Si$_{0.52}$Ta$_{0.27}$Sc$_{0.11}$Hf$_{0.1}$O$_x$ glass by an ML model of a learned potential → density 4.1 g/cm³
As$_2$FeMg$_2$Rh in #72, (100) surface by ML-r²SCAN → work function 4.0 eV